- Y2CrCoC (P4/mmm, tetragonal): ML-r2SCAN meta-GGA plasma frequency 2.57 eV